Estimates from a network trained on simulations for real and hypothetical materials (not simulated directly)

ML-r2SCAN meta-GGA run on CuAg (space group I4₁/amd) finished: formation energy with spin-orbit coupling = 0.1 eV/atom
ML-r²SCAN+rVV10 run on Yb2MgS4 (space group Fd-3m) finished: estimated least direct gap = 0.3 eV
ML-r²SCAN+rVV10 run on InSiSe₃ (space group P-31m), at T = 300 K finished: four phonon percent of heat carrying phonons scattering = 5.6
ML-r2SCAN meta-GGA run on CaAlTeO₆ (space group P-31c) (remark: probably metallic, and in good metals electrons carry most of the heat) finished: minimum lattice thermal conductivity = 1.4 W/(m K)
ML-r2SCAN meta-GGA run on MgHfNiZn (space group C2/c) finished: Debye temperature = 310 K
ML-r2SCAN meta-GGA run on Ce2Mg2In (space group C2/c) finished: universal anisotropy index = 0.6
ML-r²SCAN+rVV10 shifted to the HSE06 gap run on B40H30RuPtN4O2 (space group R3m) finished: refractive index at long wavelengths = 2.0
ML-r²SCAN+rVV10 run on Mg₂Bi (space group I4/mmm) finished: plasmonic quality −ε1/ε2 at 633 nm = 0.1
ML-r2SCAN meta-GGA run on LaAg3Au (space group P21/m) finished: resistivity times mean free path = 19 ×10⁻¹⁶ Ω m²
ML-r2SCAN meta-GGA run on La₂Ir₂C (space group Cmce) finished: unscreened plasma energy of free electrons = 3.5 eV
ML-HSE06 hybrid DFT run on Rb₅SnBi₂P (space group Cm) finished: estimated least direct gap = 0.8 eV
ML-r²SCAN+rVV10 and r²SCAN run on BaSrMgP2 (space group Cmc21) finished: hole polaron binding = 40 meV